Provenance: each value below was estimated by a machine-learned model emulating the named method, and none was calculated or measured. Some random noise has been added.

The value we adopt for the surrogate DFT (r2SCAN) segregation energy (minimum dopant energy over interface sites minus its energy within the semiconductor) of aluminum on a host lattice site at the junction of Ir (fcc) and Si (110) (remark: an idealized interface) is -1.8 eV.
The short answer is that the surrogate DFT (r2SCAN) interfacial segregation energy for an interstitial hydrogen atom at the junction of amorphous Al0.6Hf0.4O1.7 and SiGe (001) (remark: an idealized interface; a learned potential made the glass) is -1.1 eV.
System: the molybdenum interstitial at the buried interface of Hf5Si3-covered Si (111) (remark: an idealized interface); functional: surrogate DFT (r2SCAN); dopant segregation energy: -3.55 eV.
Our surrogate DFT (r2SCAN) estimate of the segregation energy (final minus initial energy as the dopant leaves the semiconductor interior for the best interface site) for magnesium on a host lattice site in the interfacial region of PtGe2 (CaCl2 type)/Si (001) (remark: an idealized interface) is -3.1 eV.
With the surrogate DFT (r2SCAN) functional, the segregation energy for an extra hydrogen atom between lattice sites at the interface between Ti2In5 (relaxed from COD 7222709) and Si (111) (remark: an idealized interface) works out to -1.8 eV.
Entry for the Li/SiGe (001) heterointerface hosting the gold interstitial (remark: an idealized interface): surrogate DFT (r2SCAN) solute segregation energy (energy with the dopant at its preferred interface site less that with it in the semiconductor) = -4.22 eV.
For substitutional aluminum placed at the amorphous ErLaO3-on-Si (001) interface (remark: an idealized interface; a learned potential made the glass), surrogate DFT (r2SCAN) gives the segregation energy (best interface site versus semiconductor bulk, negative values favour pile-up) as about -0.8 eV.
The segregation energy (final minus initial energy as the dopant leaves the semiconductor interior for the best interface site) obtained with surrogate DFT (r2SCAN) for interstitial platinum at the buried interface of Pt2Ge-covered Si (111) (remark: an idealized interface) is -1.13 eV.
For ScCo (relaxed from COD 1523971) on Si (110) with substitutional tellurium at the interface (remark: an idealized interface), the surrogate DFT (r2SCAN) dopant segregation energy is about -2.25 eV.
Here the segregation energy per atom (most stable interface position minus a position inside the semiconductor) for a single lithium interstitial at an interface site in the TiSi2/Ge (110) stack (remark: an idealized interface) is given by surrogate DFT (r2SCAN) as -0.8 eV.
Estimated segregation energy (energy change on moving the dopant from inside the semiconductor to its most stable interface site) for selenium on a host lattice site at the SiGe (110) face beneath a layer of V3Si (A15) (remark: an idealized interface) (surrogate DFT (r2SCAN)): -2.5 eV.
The surrogate DFT (r2SCAN) value of the dopant segregation energy (positive if the dopant prefers the semiconductor interior to every interface site) for one ruthenium atom in an interstitial position located at the Si (111)/Rh boundary (remark: an idealized interface) is about -2.8 eV.
System: substitutional antimony at the ErSb (rock salt)/SiGe (110) interface (remark: an idealized interface); functional: surrogate DFT (r2SCAN); segregation energy (dopant energy at the best interface site minus that inside the semiconductor): -1.71 eV.
Surrogate DFT (r2SCAN) predicts the segregation energy (energy change on moving the dopant from inside the semiconductor to its most stable interface site) for one gold atom in an interstitial position placed at the CoSi-on-Si (110) interface (remark: an idealized interface) to be about -2.9 eV.
Here the interface segregation energy (lowest-energy interface site minus semiconductor bulk site) for one hafnium atom in an interstitial position at the Si (001) face beneath a layer of Cr (remark: an idealized interface) is given by surrogate DFT (r2SCAN) as -3.7 eV.
The surrogate DFT (r2SCAN) number for the interface segregation energy (referenced to the dopant inside the semiconductor, negative if the best interface site attracts it) of a single tungsten interstitial where HfZn2 (relaxed from COD 7221109) meets Si (001) (remark: an idealized interface) is -2.7 eV.
